Rough figures, taken from calculations and perturbed at random

approximate hybrid DFT (HSE06) predicts that the Be–vacancy complex (Be(Ga)–V(Ga)) in beta-gallium oxide (remark: Be_Ga–v_Ga(+1) can rearrange into a lower defect; a lower state of Be_Ga–v_Ga(+1) may be missing; Be_Ga–v_Ga can rearrange into a lower defect; v_Ga(+2) can rearrange into a lower defect; the host may rearrange around v_Ga(+2); v_Ga can rearrange into a lower defect) has a pair binding energy (Fermi level at the host's own trapped hole's level, positive if bound) of 0.25 eV.
approximate hybrid DFT (HSE06) gives the As–In complex (As(Ge)–In(Ge)) in germanium a pair binding energy (Fermi energy at the valence band edge, positive if bound) of 0.36 eV.